These calculated values have been blurred a little, so none is exact.

The entry for the Mg$_{0.5625}$Zn$_{0.4375}$Se/In$_{0.375}$Al$_{0.1875}$Ga$_{0.4375}$As interface, (110) orientation, at the in-plane lattice constant of InP records the approximate HSE06+SOC hole barrier from the first layer into the second as about -1.60 eV.
According to approximate dielectric-dependent hybrid+SOC, the hole barrier from the first layer into the second for the Sr$_{0.5}$Pb$_{0.5}$Zr$_{0.75}$Ti$_{0.25}$O$_{3}$/LaLuO$_{3}$ interface, (001) orientation, at the in-plane lattice constant of Sr$_{0.5}$Pb$_{0.5}$Zr$_{0.75}$Ti$_{0.25}$O$_{3}$ equals about 0.12 eV.
Q: What is the approximate HSE06+SOC hole barrier from the first layer into the second for In0.25Al0.0625Ga0.6875Sb/In0.1875Al0.75Ga0.0625Sb on InAs(001)? A: 0.24 eV.
Approximate HSE06+SOC predicts the hole barrier from the first layer into the second for the Si/Ge$_{0.40625}$Si$_{0.59375}$ interface, (001) orientation, at the in-plane lattice constant of Si$_{0.5}$Ge$_{0.5}$ to be about -0.08 eV.
With the approximate HSE06+SOC functional, the hole barrier from the first layer into the second for the Ge/Hg$_{0.5}$Zn$_{0.5}$S$_{0.875}$Se$_{0.125}$ interface, (110) orientation, at the in-plane lattice constant of GaAs works out to 1.26 eV.
The approximate HSE06+SOC functional places the hole barrier from the first layer into the second for ZnS0.1875Te0.8125/Zn0.5625Cd0.4375Te on GaSb(001) at about -0.1 eV.
In approximate HSE06+SOC, the hole barrier from the first layer into the second associated with In0.75Al0.25As0.625Sb0.375/In0.125Al0.875Sb on InAs(001) is about -0.30 eV.
System: the Al$_{0.5625}$Ga$_{0.4375}$As$_{0.1875}$Sb$_{0.8125}$/CdS$_{0.375}$Se$_{0.5}$Te$_{0.125}$ interface, (110) orientation, at the in-plane lattice constant of GaSb; functional: approximate HSE06+SOC; hole barrier from the first layer into the second: 1.2 eV.
The hole barrier from the first layer into the second that approximate dielectric-dependent hybrid+SOC assigns to the KNbO$_{3}$/La$_{0.5}$Bi$_{0.5}$Al$_{0.25}$Sc$_{0.75}$O$_{3}$ interface, (001) orientation, at the in-plane lattice constant of SrZr$_{0.25}$Hf$_{0.75}$O$_{3}$ is about -0.37 eV.
For In0.875Al0.125As0.5625Sb0.4375/In0.5625Al0.4375As0.375Sb0.625 on GaSb(001), the hole barrier from the first layer into the second expected from approximate HSE06+SOC is 0.07 eV.
Density functional theory with approximate HSE06+SOC puts the hole barrier from the first layer into the second for the Ga$_{0.1875}$Al$_{0.8125}$As/Al$_{0.6875}$In$_{0.3125}$P interface, (001) orientation, at the in-plane lattice constant of Al$_{0.8125}$Ga$_{0.1875}$As at about 0.44 eV.
